Machine-learning estimates:

With ML-r2SCAN, we obtain for YAuSb (P63/mmc) a ΔEf of -0.97 eV/atom.